Properties predicted by machine learning for materials that may not exist (not calculations):

According to ML-r2SCAN+rVV10, Si3BP5 in P3m1 has an estimated band-gap energy of 0.10 eV. At the ML-DFT-r2SCAN level, CrBiTeClO7 in P-1 shows an estimated band-gap energy of 1.69 eV. According to ML-DFT-PBEsol, NaSrSmAg2HgAs4 in Pmmm (remark: 4f levels left out) has an estimated band-gap energy of 0.00 eV. According to ML-DFT-r2SCAN, Ba2Zn17 in P63/mmc has an estimated band-gap energy of 0.00 eV. According to ML-DFT-r2SCAN, RbReO3S in P21/c has an estimated band-gap energy of 3.31 eV. According to ML-r2SCAN+U, NiUO4 in P-421m has an estimated band-gap energy of 1.84 eV. At the ML-r2SCAN+U level, HfTi2In2O7 in Cmmm shows an estimated band-gap energy of 1.45 eV. At the ML-r2SCAN+U level, V4Fe2CoNiO14 in P21/c shows an estimated band-gap energy of 1.20 eV. According to ML-r2SCAN+U, KPu7Ni8O16(O2)8 in P-1 has an estimated band-gap energy of 0.73 eV. At the ML-DFT-r2SCAN level, Hf3Mg8Sn4W in C2 shows an estimated band-gap energy of 0.00 eV. According to ML-DFT-PBEsol, ONi7Si8 in P-1 has an estimated band-gap energy of 0.00 eV. According to ML-DFT-PBEsol, BaPd4Ga6 in P-6m2 has an estimated band-gap energy of 0.00 eV. At the ML-r2SCAN+rVV10 level, BaYScTeO6 in Cm shows an estimated band-gap energy of 2.69 eV. At the ML-DFT-r2SCAN level, PdSi3 in P63/mmc shows an estimated band-gap energy of 0.00 eV. At the ML-r2SCANh level, BaMgO2 in C2/c shows an estimated band-gap energy of 4.62 eV. At the ML-DFT-r2SCAN level, Zn15BeTa8N24 in P1 shows an estimated band-gap energy of 2.81 eV. At the ML-DFT-r2SCAN level, Lu5Ti9Pd15Pt3 in C222 shows an estimated band-gap energy of 0.00 eV. At the ML-DFT-r2SCAN level, Dy3BeCrS7 in C2/c (remark: 4f levels left out) shows an estimated band-gap energy of 1.48 eV. At the ML-DFT-r2SCAN level, ReBe4Yb3Sn8N16 in I-4 shows an estimated band-gap energy of 0.00 eV. At the ML-DFT-r2SCAN level, Ta2Tl3Ag3Pb4O12 in P321 shows an estimated band-gap energy of 1.74 eV. According to ML-r2SCAN+rVV10, Li3Ca11La33AgSb24 in R3m has an estimated band-gap energy of 0.00 eV. At the ML-DFT-r2SCAN level, TlLaTeSe in F-43m shows an estimated band-gap energy of 1.63 eV. At the ML-r2SCAN+rVV10 level, (NH3OH)2Ti4O4N10·H2O in P21 shows an estimated band-gap energy of 2.33 eV. According to ML-DFT-r2SCAN, strontium orthoplumbate (Sr2PbO4) in P21/c has an estimated band-gap energy of 1.76 eV.